As6O13TiZr [Cm, #8] | ML-r2SCAN | electron band mass 5.5 m₀
CeO14Sc4Sn3 [P1, #1] | ML-r2SCAN | electron band mass 39 m₀
F6MgTi [Fm-3m, #225] | ML-r2SCAN | electron band mass 19.4 m₀
Ba2NbO6Tl [I4/m, #87] | ML-r2SCAN | electron band mass 0.52 m₀
Cd2O12Pb2TeU [P-1, #2] | ML-r2SCAN | electron band mass 1.87 m₀
Rb2S2Se2Si [C2/m, #12] | ML-r²SCAN+rVV10 | electron band mass 0.86 m₀
HN2RbZr [P212121, #19] | ML-r²SCAN+rVV10 | electron band mass 1.01 m₀
ordered CsSi0.5Sn0.5Te2 [P1, #1] | ML-r²SCAN+rVV10 | electron band mass 0.95 m₀
Br6GeK2Tl2 [C2/m, #12] | ML-r²SCAN+rVV10 | electron band mass 0.54 m₀
LaPb3Se8SiTl [P-1, #2] | ML-r²SCAN+rVV10 | electron band mass 0.71 m₀
F9Hg2Rb3Zn [P-3m1, #164] | ML-r2SCAN | electron band mass 0.43 m₀
Ag3S10SbSn2Yb2 [R3, #146] | ML-r2SCAN | electron band mass 7.6 m₀
C2CuO14Sr11 [P-4, #81] | ML-r2SCAN | electron band mass 10.0 m₀
PBr7 (phosphorus heptabromide) [Pnma, #62] | ML-r²SCAN+rVV10 | electron band mass 1.56 m₀
Ba2O15Ra3Ti5 [Pmn21, #31] | ML-r2SCAN | electron band mass 1.28 m₀
BaNb4O13Ti [Cmcm, #63] | ML-r2SCAN | electron band mass 0.97 m₀
SrZnF4 [I4/mcm] | ML-r²SCAN+U | electron band mass 0.55 m₀
AsClSe [P21/c, #14] | ML-r²SCAN+rVV10 | electron band mass 0.64 m₀
ordered Ba0.6Ca0.4SiF6 [R-3m, #166] | ML-r2SCAN | electron band mass 0.61 m₀
BrHNY [P63mc, #186] | ML-r²SCAN+rVV10 | electron band mass 1.17 m₀
Ag2LiS4Sb [I-4, #82] | ML-r²SCAN+rVV10 | electron band mass 0.273 m₀
Ba4Ta2O9 [P-6] | ML-r2SCAN | electron band mass 1.21 m₀
Ac3As3K6O4Se8 [P2/m, #10] | ML-r²SCAN+rVV10 | electron band mass 0.96 m₀
Cl3GeTl [Pnma, #62] | ML-r²SCAN+rVV10 | electron band mass 0.62 m₀